Yb3Si5 on BAs(001) by ML-r²SCAN -> interfacial energy 0.31 J/m^2